Q: What does ML-HSE06 hybrid DFT give for Cs4CdIn2Sn20 (space group P4_2/mmc, tetragonal)?
A: The predicted direct gap E_g^dir is 0.67 eV.

Q: What does ML-HSE06 hybrid DFT give for C14H28MgN2O12S2 (space group P-1, triclinic)?
A: The predicted direct gap E_g^dir is 5.16 eV.

Q: What does ML-r2SCAN+D4 give for Li2TaO7 (space group P21)?
A: The predicted direct gap E_g^dir is 1.44 eV.

Q: What does ML-HSE06 hybrid DFT give for NaAgZrTe3 (space group P2_1/m, monoclinic)?
A: The predicted direct gap E_g^dir is 0.66 eV.